Estimated by a model fitted to DFT

Task: estimate the ML-r2SCAN+rVV10 result for Fm-3m Cs2PbCl6(111) on a P4/nmm SnO(001) substrate.
Answer: work of separation 0.25 J/m²

Q: What does ML-r2SCAN+rVV10 give for Pm-3m TbZn(110) on a R-3m B6P(10-11) substrate (remark: this method failed a lab check: work of separation)?
A: The work of separation is 3.29 J/m².

Q: What does ML-r2SCAN+rVV10 give for Fm-3m Co(100) on Im-3m Na(111)?
A: The work of separation is 1.42 J/m².

Task: estimate the ML-r2SCAN+rVV10 result for Ti-terminated PbTiO3(100) with a Ce(001) overlayer (remark: this method failed a lab check: a work of adhesion's change between two substrates).
Answer: work of separation 2.55 J/m²

Q: What does ML-r2SCAN+rVV10 give for R-3 Pd20Te7(11-20) on P4/nmm ZrS(001)?
A: The work of separation is 1.03 J/m².

Q: What does ML-r2SCAN+rVV10 give for I4/m Hf5Te4(100) on a F-43m TaRuSb(110) substrate (remark: this method failed a lab check: work of separation)?
A: The work of separation is 1.99 J/m².

Task: estimate the ML-r2SCAN+rVV10 result for WO2(100) with an Al3Sc(111) overlayer (remark: this method has passed no lab check, and failed one on pairs that react).
Answer: work of separation 2.19 J/m²

Task: estimate the ML-r2SCAN+rVV10 result for K(110) on BaO-ended BaSnO3(001) (cubic perovskite structure) (remark: this method failed a lab check: a work of adhesion's change between two substrates).
Answer: work of separation 0.52 J/m²

Q: What does ML-r2SCAN+rVV10 give for F-43m GaAs(110) on a Fd-3m Lu2Ti2O7(110) substrate?
A: The work of separation is 0.49 J/m².

Q: What does ML-r2SCAN+rVV10 give for P6_3/mmc Be(10-10) on a P4_12_12 TeO2(101) substrate (remark: this method failed a lab check: work of separation)?
A: The work of separation is 1.66 J/m².

Q: What does ML-r2SCAN+rVV10 give for Fm-3m Xe(100) on a P-3m1 ZrS2(0001) substrate?
A: The work of separation is 0.14 J/m².

Q: What does ML-r2SCAN+rVV10 give for P4/mmm BaNb7O9(001) on Im-3m Ir3Ge7(110)?
A: The work of separation is 1.1 J/m².

Q: What does ML-r2SCAN+rVV10 give for P6_3/mmc NbSe2(0001) on a Cmcm SnSe(111) substrate (remark: this method failed a lab check: work of separation)?
A: The work of separation is 0.42 J/m².

Task: estimate the ML-r2SCAN+rVV10 result for Pbam Y4C5(110) on a Pmn2_1 Ag3PS4(010) substrate (remark: this method failed a lab check: work of separation).
Answer: work of separation 1.69 J/m²

Task: estimate the ML-r2SCAN+rVV10 result for P4/nmm CaHCl(001) on an I4/mcm SrS2(001) substrate.
Answer: work of separation 0.34 J/m²

Task: estimate the ML-r2SCAN+rVV10 result for P63/mmc Ru(0001) on P63/mmc Mg(10-10).
Answer: work of separation 2.93 J/m²

Task: estimate the ML-r2SCAN+rVV10 result for P6_3/mmc Lu(10-10) on a Pnma Co2Si(100) substrate.
Answer: work of separation 4.67 J/m²

Task: estimate the ML-r2SCAN+rVV10 result for Pnma TiSi(001) on P42/mnm SnO2(100) (remark: this method failed a lab check: work of separation).
Answer: work of separation 2.17 J/m²

Task: estimate the ML-r2SCAN+rVV10 result for P6/mmm LaCu2(10-11) on a P4/mmm MnPt(110) substrate.
Answer: work of separation 2.91 J/m²

Task: estimate the ML-r2SCAN+rVV10 result for C2/m TiO(001) on a Cmcm SrSn(010) substrate.
Answer: work of separation 1.29 J/m²

Q: What does ML-r2SCAN+rVV10 give for Fd-3m ScNi2(110) on P41212 SiO2(100) (remark: this method failed a lab check: work of separation)?
A: The work of separation is 3.45 J/m².

Task: estimate the ML-r2SCAN+rVV10 result for P63/mmc Re(0001) on Pnma Co2Si(100).
Answer: work of separation 5.11 J/m²

Q: What does ML-r2SCAN+rVV10 give for P6_3/mcm Ti5Si3(0001) on a P6_3/mmc Re(0001) substrate?
A: The work of separation is 5.02 J/m².

Task: estimate the ML-r2SCAN+rVV10 result for rutile-structured TiO2(101) with a Ce(001) overlayer (remark: this method failed a lab check: a work of adhesion's change between two substrates).
Answer: work of separation 2.45 J/m²

Task: estimate the ML-r2SCAN+rVV10 result for Fm-3m Rb2O(110) on R-3m AgScO2(01-12).
Answer: work of separation 1 J/m²

Task: estimate the ML-r2SCAN+rVV10 result for Li3PO4(010) with a Tl(0001) overlayer (remark: this method failed a lab check: a work of adhesion's change between two substrates).
Answer: work of separation 0.36 J/m²

Task: estimate the ML-r2SCAN+rVV10 result for Fm-3m Cu(100) on a R-3m NaLuS2(0001) substrate (remark: this method failed a lab check: work of separation).
Answer: work of separation 0.49 J/m²

Q: What does ML-r2SCAN+rVV10 give for Pnma Ir2Si(001) on a P6_3/mmc Ta3AlC2(0001) substrate?
A: The work of separation is 5.41 J/m².

Q: What does ML-r2SCAN+rVV10 give for Al-terminated AlB2(0001) with a Ru(0001) overlayer (remark: this method has passed no lab check, and failed one on pairs that react)?
A: The work of separation is 4.62 J/m².

Task: estimate the ML-r2SCAN+rVV10 result for I-42m V3S(101) on a R-3m Bi(01-15) substrate.
Answer: work of separation 1.77 J/m²

Task: estimate the ML-r2SCAN+rVV10 result for Pnma Ca2GeO4(100) on a F-43m AlP(110) substrate.
Answer: work of separation 1.48 J/m²

Q: What does ML-r2SCAN+rVV10 give for Fd-3m Si(110) on a Fdd2 Au2O3(010) substrate?
A: The work of separation is 4.43 J/m².